## Lu3Si5 on c-BN(110)
ML-r²SCAN results
γ_int: 2.82 J m-2

## rhombohedral SrBaNCl in R3m
ML-r²SCAN results
electronic part of the relative permittivity (εel): 4.58